Estimates, from a fitted model

Columns: ML-estimated melting point [kelvin]; ML-estimated formation enthalpy [eV/atom]; ML-estimated Debye temperature Θ_D [K]; ML-estimated average atomic volume [Å³]; ML-estimated thermal conductivity [W/(cm K)]
cubic PtBr4 (P-43m) is 500 -0.36 124 28.5 0.0144
KPAs2CSe4 is 610 -0.22 158 26.6 0.0086
NdLi3Br6 is 800 -1.98 190 25.9 0.0060
YVF8 is 650 -3.39 318 13.84 0.0183
HgPb2F6 is 880 -2.09 192 15.90 0.0069
AsH3 is 220 0.13 185 14.81 0.054
CdSiN2 is 1900 -0.72 556 11.79 0.143
rhombohedral Li5Cu2 (R-3m) is 600 0.00 299 15.71 0.78
Rh2PdAs is 1500 -0.40 279 14.11 0.153
CsGaP2Se6 is 910 -0.61 153 29.1 0.0072
Na8GeO6 (R-3) is 1200 -1.75 437 13.98 0.0295
K2PdI6 is 630 -0.83 110 38.0 0.0069
Sb3Pd5 is 1200 -0.51 194 17.75 0.146
EuHAs is 1200 -0.93 236 20.3 0.0303
Ti5Cr2Ir2 is 1900 -0.49 388 14.78 0.174
K3LaBr6 (Fm-3m) is 920 -2.13 144 37.9 0.0075
Ca3In3Nb3MoO18 is 1700 -2.66 443 12.56 0.0174
NaBBr4 is 420 -1.06 128 29.7 0.0077
BF is 190 -1.80 212 14.38 0.051
Eu2Tl3I9 is 760 -1.10 97.5 41.8 0.00468
tetragonal TiCu2 (I4/mmm) is 1300 -0.10 375 13.34 0.330
Hf5Sb3 is 2200 -0.68 212 21.8 0.0414
Cs2S2O7 is 710 -1.91 189 19.14 0.0113
KAs3AuF19 is 380 -2.10 174 14.77 0.0117